Machine-learning estimates, not calculations

Task: estimate the ML-estimated r2SCAN+rVV10 result for an YbIn (100)/Zr5Al3C (10-10) junction.
Answer: interface separation energy 2.5 J m-2

Q: What does ML-estimated r2SCAN+rVV10 give for Pmn21 WTe2(001) on Fm-3m Co2MnSn(111)?
A: The interface separation energy is 1.6 J m-2.